Rough figures, taken from calculations and perturbed at random.

Approximate r2SCAN puts the segregation energy from bulk In₀.₅Al₀.₅As for beryllium substituted for aluminum or indium at the interface between In₀.₅Al₀.₅As and the InP(001) substrate (0.72×10¹⁴ per cm²) at 0.01 eV.
Approximate r2SCAN puts the upper bound for the barrier height of long-range 3-D migration for Cᵢ migration in rutile SnO₂ (No. 136, +4 charge state) at about 1.87 eV.
Approximate r²SCAN with HSE06 band edges | Gd₃Si₅/InGaAs₂ (110) (remark: this method failed a lab check: a barrier's change between two contacts on one III–V crystal; this method failed a lab check: a barrier's change between two nitrides or other such compounds on Si or Ge; 4f levels left out) | Schottky barrier Φn | about -0.11 eV
With exchange and correlation described by approximate r²SCAN+rVV10, the work of separation without relaxation for monolayer GaSe on IrO2(110) is 0.65 J/m^2.
The approximate HSE06 number for the Eb (neutral pair from neutral constituents, positive if bound) of a substitutional In impurity at the Ga site next to a substitutional C impurity at the N site (In_Ga–C_N) in alpha-GaN is about 0.02 eV.
Estimated migration energy barrier along the [0 0 1] direction for Ruᵢ migration in zircon-type ZrSiO₄ (No. 141, +2 charge state) (remark: At the highest saddle the closed shell isn't the lowest electronic state; If the spin changes on the way, to 2 unpaired electrons, the barrier in r2SCAN could be as low as 1.82 eV; If the spin changes on the way, to 2 unpaired electrons, the barrier in HSE06 could be as low as 1.93 eV) (approximate r2SCAN): 2.38 eV.
The approximate r²SCAN+rVV10 with HSE06 band edges prediction for the valence-band offset (Mo₀.₇₅W₀.₂₅S₂ minus phosphorene) of phosphorene on Mo0.75W0.25S2 (remark: this method failed a lab check: barrier for holes) is about -0.94 eV.
Approximate HSE06 + spin-orbit coupling predicts the valence-band offset (In₀.₁₈₇₅Ga₀.₈₁₂₅As₀.₉₃₇₅P₀.₀₆₂₅ minus In₀.₉₃₇₅Al₀.₀₆₂₅As) for the In₀.₁₈₇₅Ga₀.₈₁₂₅As₀.₉₃₇₅P₀.₀₆₂₅/InAlAs (In content 93.75%) interface, coherently strained to (001)-oriented InP to be about 0.12 eV.
Approximate HSE06 puts the metastable E(-/2-) - E_VBM for Al on Si's site next to interstitial H in Si2N2O (Cmc21) at 3.62 eV.
Approximate r²SCAN+rVV10 with HSE06 band edges | P-3m1 Hf2N2S(0001) on P42/nmc ZrO2(101) | conduction-band offset (Hf₂N₂S minus ZrO₂) | -1.3 eV
Turning to diffusion of the Cu_Ir-Va_Ir complex in fcc Ir (No. 225), the approximate r2SCAN energy of the highest-lying transition state in which the impurity atom moves amounts to 0.7 eV.
The approximate r²SCAN+rVV10 with HSE06 band edges prediction for the conduction-band offset (Mo₀.₇₅W₀.₂₅S₂ minus MoTeSe) of Mo₀.₇₅W₀.₂₅S₂/MoTeSe bilayer is 0.4 eV.
The E(+/0) - E_VBM obtained with approximate r2SCAN for a substitutional O impurity at the F site next to a substitutional Na impurity at the Ca site (O_F–Na_Ca) in fluorite CaF₂ (remark: the host may rearrange around Na_Ca–O_F(+1); the host may rearrange around Na_Ca–O_F(0)) is about 0.7 eV.
At the approximate r²SCAN+rVV10 level, the separation work for high-temperature hexagonal BaAl₂O₄ (0001) covered by orthorhombic KCuO₂ (010) is 1.6 J/m^2.
Note that the approximate r2SCAN monovacancy formation energy for Zn migration by the vacancy mechanism in Ru (P63/mmc, hcp, on Ru's site, paired with a vacancy of Ru) is 2.62 eV.
Going by approximate PBE0, the Eb ((Al_In–Si_In)²⁺ formed from Al_In⁺ + Si_In⁺, positive if bound) for a substitutional Si impurity at the In site next to a substitutional Al impurity at the In site (Si_In–Al_In) in cubic In₂O₃ should be 0.6 eV.
The approximate HSE06 prediction for the Eb (neutral pair from neutral constituents, positive if bound) of a vacant P site next to a substitutional Mg impurity at the In site (Va_P–Mg_In) in ZB InP is about 1.8 eV.
The approximate r2SCAN functional places the metastable E(-/2-) - E_VBM for Mg on Al's site next to interstitial H in theta-Al2O3 (C2/m) at 3.24 eV.
